1. Cs3AgH4 (No. 31): ML-HSE06+D3 predicted band gap Eg 3.29 eV
2. Mn2Ni7 (No. 164): ML-HSE06 predicted band gap Eg 0.00 eV
3. Mg5InBi (No. 123): ML-HSE06 predicted band gap Eg 0.00 eV
4. Fr2K3VAtO8 (C2/m): ML-HSE06 predicted band gap Eg 2.24 eV
5. NaErTiP2S8 (No. 139): ML-HSE06+D3 (remark: 4f levels left out) predicted band gap Eg 2.20 eV
6. C6H8BrN3O5 (No. 63): ML-HSE06 predicted band gap Eg 4.14 eV
7. NaBiHgF6 (No. 143): ML-HSE06 predicted band gap Eg 4.68 eV
8. YPa7O19 (No. 188): ML-HSE06 predicted band gap Eg 4.25 eV